Estimated by a model fitted to DFT

Lu(10-10)/NaMgF$_3$(010) interface
functional: estimated r²SCAN+rVV10
remark: this method failed a lab check: work of separation
interface separation energy: 0.96 J/m2

Po(100)/ferroelectric orthorhombic HfO$_2$(110) interface
functional: estimated r²SCAN+rVV10
remark: this method failed a lab check: work of separation
interface separation energy: 0.63 J/m2

Sb(0001) on YPO4(100) (zircon structure)
functional: estimated r²SCAN+rVV10
remark: this method failed a lab check: a work of adhesion's change between two substrates
work of interfacial separation per unit area: 0.33 J/m2

Pm-3m ScAl3(110) on I4/mmm WSi2(001)
functional: estimated r²SCAN+rVV10
interface separation energy: 2.91 J/m2

BiInO$_3$(100)/Mg$_2$GeO$_4$(110) interface
functional: estimated r²SCAN+rVV10
interface separation energy: 2.83 J/m2

Mn$_2$Au(001)/Nb$_4$O$_5$(100) interface
functional: estimated r²SCAN+rVV10
interface separation energy: 3.21 J/m2

TaNi$_3$(010)/InAs(100) interface
functional: estimated r²SCAN+rVV10
remark: this method failed a lab check: work of separation
interface separation energy: 3.5 J/m2

P-31c Ti6O(10-10) on Fm-3m YN(100)
functional: estimated r²SCAN+rVV10
remark: this method failed a lab check: work of separation
interface separation energy: 3.51 J/m2

Ag(111)/Li$_3$Sb(100) interface
functional: estimated r²SCAN+rVV10
remark: this method failed a lab check: work of separation
interface separation energy: 1.05 J/m2

Ac(110)/monoclinic MoO$_2$(010) interface
functional: estimated r²SCAN+rVV10
interface separation energy: 2.37 J/m2

TiGa$_3$(112)/NaCl(100) interface
functional: estimated r²SCAN+rVV10
remark: this method failed a lab check: work of separation
interface separation energy: 0.31 J/m2

LaSe(100)/AlGaN$_2$(010) [wurtzite (10-10)] interface
functional: estimated r²SCAN+rVV10
remark: this method failed a lab check: work of separation
interface separation energy: 1.47 J/m2